Surrogate-model predictions

4H-SiC, palladium dopant on a carbon site neighboring an aluminum dopant on a silicon site
functional: ML-predicted DFT-HSE06
binding energy (energy released on pairing) for E$_F$ at the CBM: -0.67 eV

wurtzite ZnO (space group P63mc), Fe on Zn's site next to Sr on Zn's site
functional: ML-DFT-HSE06
binding energy (energy released on pairing) for Fe$_\text{Zn}^{+2}$ + Sr$_\text{Zn}^{0}$ -> (Fe$_\text{Zn}$–Sr$_\text{Zn}$)$^{+2}$: 0.13 eV